Surrogate-model predictions

* polar orthorhombic HfO2, Mg-on-Hf substitution with the K-on-Hf substitution as its nearest neighbour: surrogate HSE06 reaction energy gain for K_Hf(-3) + Mg_Hf(-2) → K_Hf–Mg_Hf(-5) -0.65 eV
* 4H-SiC, Ru interstitial with charge +1: ML-estimated r2SCAN migration barrier 2.35 eV